spinel MnRh2O4, for T = 300 K
functional: ML-r2SCAN+U
wave-like tunneling share of κ_L in percent: 1.1

Ba2Se5 (Pbcn, no. 60), Cl_Se center, growth conditions giving the lowest defect formation energy
functional: ML-r2SCAN with HSE06 band edges
remark: further charges may be stable
formation energy (charge +1, Fermi level at VBM): 0.56 eV

K2AgAuBr6 (Fm-3m, no. 225)
functional: ML-r2SCAN+rVV10
imaginary part of the dielectric constant due to interband transitions at 0.75 eV: 9.9

Y5Co5Ni4Ru6Pt20 (R3, no. 146)
functional: ML-r²SCAN
crystallographic density D_x: 14.6 g cm⁻³

NaH2N (P1, no. 1)
functional: ML-r2SCAN+rVV10
vibrational free energy at 600 K: 72 meV per atom

Sr2MgBiAs (Cmc21, no. 36)
functional: ML-r2SCAN+rVV10
widest phononic band gap: 20 cm⁻¹

BaSr2Pd2 (Cmc21, no. 36)
functional: ML-r2SCAN+rVV10
fraction of incident sunlight absorbed by an opaque specimen: 48.9 %

Rb2K3IO6 (C2/m, no. 12), V_O⁰ center, O-rich limit
functional: ML-r²SCAN
unrelaxed defect formation energy: 2.54 eV

K2NdBr5 (Pnma, no. 62)
functional: ML-r2SCAN+rVV10
remark: 4f levels left out
predicted spin-orbit-corrected direct band-gap energy: 4.17 eV

Ni5Ge3(001)/CuAlTe2(110) stack, coincidence cell 2
functional: ML-r2SCAN+rVV10 with HSE06 band edges
remark: this method failed a lab check
hole barrier height: 0.72 eV

CaPt2O6 (P-31m, no. 162)
functional: ML-r²SCAN
vibrational free energy at 100 K: 65.8 meV per atom

Pd2CuAg3 (P4mm, no. 99)
functional: ML-r²SCAN
reflectivity at 450 nm: 53.0 %